Estimates, from a fitted model

# ML-estimated fundamental gap [electron volts]; ML-estimated Debye temperature [K]; ML-estimated highest phonon frequency [cm^-1]; ML-estimated isotropic shear modulus [GPa]
Sn0.99B0.01O2 is 3.8, 554, 810, 101
sodium neodymium oxide (NaNdO2) is 5.1, 401, 447, 49.1
silver magnesium selenide (Ag2Mg3Se4) is 2.2, 227, 293, 18.6
CuNi3O6 is 0.68, 426, 628, 48.4
Lu0.08Dy0.92VO4 is 3.7, 416, 889, 53
GaSb0.4As0.6 is 0.8, 305, 261, 40.8
RhBiSO6 is 2.3, 352, 1115, 45.1
cesium bromide (CsBr2) is 2.9, 99.5, 198, 4.13
K0.95Rb0.05InTe2O6 is 4.0, 263, 749, 22.7
mercury indium oxide (HgIn2O4) is 2.4, 296, 618, 43.0
CrIn2NiO5 is 2.1, 419, 661, 68
strontium lanthanum silver sulfide (SrLaAgS3) is 2.7, 260, 269, 28.8
HBiCl2 is 2.0, 139, 1596, 7.1
BaRh2Ge3.92Sn0.08S6 is 1.2, 326, 387, 39.6
zinc copper oxide (ZnCu2O3) is 1.4, 367, 582, 42.5
MgAgPS3 is 2.9, 264, 538, 20.5